Approximate values from a learned model (not simulated directly).

[ML-r²SCAN] Mg3In2Sn3 (#71): predicted E_gap = 0.00 eV
[ML-r²SCAN] Bi6BaO4(PO4)4 (#2): B_0 = 62 GPa
[ML-r²SCAN] ordered LaMg0.4Zn1.6 (#71): predicted E_gap = 0.00 eV
[ML-r²SCAN] Zr5Sn3B (#193): average linear thermal expansion coefficient at 300 K = 8.2 ppm/°C
[ML-DD-RSH-CAM] MgGeP2 (#33), Ge-on-P antisite defect (GeP) (remark: further charges may be stable): (-/0) level relative to the valence band maximum = 1.16 eV
[ML-r²SCAN] ScGa2As4P3 (#160) (remark: without LO-TO splitting): maximum zone-center phonon frequency (no LO-TO splitting) = 403 cm^-1
[ML-HSE06 with spin–orbit coupling] Al0.1875Ga0.8125P/In0.1875Ga0.8125P on GaAs(001) (remark: this method failed a lab check): conduction band step from Al0.1875Ga0.8125P to In0.1875Ga0.8125P = 0.20 eV
[ML-r²SCAN] double perovskite Sr2ErNbO6: ε(0) = 31.2